ML-r2SCAN+U+rVV10 gives SnC<sub>2</sub>O<sub>4</sub>·4H<sub>2</sub>O (P-1) a modulus of rigidity of 12 GPa.
ML-r2SCAN meta-GGA predicts that SrGaAsIr<sub>2</sub>Pt<sub>5</sub> (Amm2) has a modulus of rigidity of 65 GPa.